Surrogate-model predictions

[surrogate HSE06] quartz-type GeO2, nearest-neighbour configuration of F occupying one O site and Ga substituting for Ge: binding energy (positive if they attract) (F_O(+1) + Ga_Ge(-1) → F_O–Ga_Ge(0)) = 1.63 eV
[surrogate HSE06] HfZrO4 [Pc], 1NN complex of the Lu-on-Zr substitution with Sb occupying one Zr site, an ordered alloy: binding energy for E_F pinned at the conduction band's bottom = -0.18 eV
[surrogate HSE06] monoclinic Ga2O3, complex of substitutional manganese on the gallium sublattice and molybdenum replacing a gallium atom: binding energy of the complex formed via Mn_Ga(0) + Mo_Ga(+1) → Mn_Ga–Mo_Ga(+1) = 0.28 eV
[estimated HSE06] monoclinic HfO2 [P21/c], 1NN complex of substitutional C on the Hf site with one B atom in place of a host Hf atom: binding energy (positive if they attract) (B_Hf(-2) + C_Hf(-2) → B_Hf–C_Hf(-4)) = 0.82 eV
[ML-predicted HSE06] 4H-SiC, complex of gold substituting for silicon and nitrogen in place of one carbon atom: binding energy (positive if they attract) (Au_Si(-2) + N_C(+1) → Au_Si–N_C(-1)) = 1.99 eV
[ML-estimated HSE06] C [Fd-3m], substitutional silicon on the carbon sublattice paired with interstitial beryllium: complex binding energy, Si_C(0) + Be_i(+1) → Si_C–Be_i(+1) = -0.11 eV
[ML-HSE06] wurtzite GaN [P63mc], one Mn atom in place of a host Ga atom next to the Mo_Ga substitutional defect: binding energy of the neutral pair = 1.63 eV
[ML-HSE06] wurtzite ZnO, V_Zn-Li_i complex: E_B (neutral) = 3.62 eV
[ML-predicted HSE06] diamond-cubic Ge [Fd-3m], nearest-neighbour configuration of the Li_i defect and a single S atom replacing Ge: binding energy (positive if they attract) (between neutral defects) = 0.61 eV
[ML-HSE06] alpha-quartz SiO2, Te on O's site next to a vacancy of Si: binding energy (positive if they attract) (Fermi level at the conduction band's bottom) = 2.2 eV
[ML-estimated HSE06] CuAu-I ordered InGaAs2 [P-4m2], Re_Ga-W_In pair, an ordered alloy: binding energy (positive if they attract) (between neutral defects) = 0.24 eV
[surrogate HSE06] bixbyite In2O3, complex of S at an O site and an extra, interstitial Li atom: Fermi-level-dependent binding energy at the host's own trapped hole's level = -1.64 eV
[ML-estimated HSE06] ZrSiO4 [I41/amd], B substituting for Zr as a nearest neighbour of substitutional P on the Si site: defect-pair binding energy for B_Zr(-2) + P_Si(-1) → B_Zr–P_Si(-3) = 0.76 eV
[ML-HSE06] monoclinic ZrO2, Ta on Zr's site next to interstitial Li: binding energy (positive if they attract) (Fermi level at mid-gap) = -0.09 eV
[ML-estimated HSE06] rock-salt MgO, Ag on Mg's site next to a vacancy of O: binding energy associated with Ag_Mg(-1) + v_O(+1) → Ag_Mg–v_O(0) = 1.25 eV
[ML-HSE06] zinc-blende AlAs, first-neighbour pair formed by Sn occupying one Al site and the Be-on-Al substitution: binding energy when E_F lies at the valence band's top = 0.39 eV
[ML-predicted HSE06] InGaZnO4 [P2/m], Li_Zn-Zr_Ga complex, an ordered alloy: binding energy (positive if they attract) (Li_Zn(0) + Zr_Ga(+1) → Li_Zn–Zr_Ga(+1)) = 0.14 eV
[ML-predicted HSE06] anatase TiO2, complex of a gallium atom occupying a titanium site and a Te_O substitution: pair binding energy for a Fermi level at the host's own trapped hole's level = 1.13 eV
[ML-HSE06] zinc-blende GaSb, O on the Sb site beside B on the Ga site: complex binding energy for total charge -3 = 0.29 eV
[ML-predicted HSE06] zinc-blende ZnS [F-43m], nearest-neighbor pair of an extra, interstitial F atom and Hf in place of one Zn atom: energy released by the reaction Hf_Zn(+1) + F_i(-1) → Hf_Zn–F_i(0) = 0.85 eV
[ML-predicted HSE06] wurtzite AlN [P63mc], nearest-neighbour configuration of substitutional P on the Al site and Si at a site normally held by N: binding energy of the neutral pair = 3.37 eV
[ML-estimated HSE06] β-Si3N4, Fe_i defect as a nearest neighbour of the Sn-on-Si substitution: binding energy (positive if they attract) (Sn_Si(0) + Fe_i(+2) → Sn_Si–Fe_i(+2)) = 0.24 eV
[ML-predicted HSE06] silicon, nearest-neighbour pair of Ag at a site normally held by Si and Sn on the Si sublattice: binding energy (positive if they attract) (Ag_Si(+1) + Sn_Si(0) → Ag_Si–Sn_Si(+1)) = 0.34 eV
[ML-estimated HSE06] tungstenite (WS2) [P63/mmc], Re on W's site next to Sc on W's site: binding energy associated with Re_W(+1) + Sc_W(-2) → Re_W–Sc_W(-1) = 1.04 eV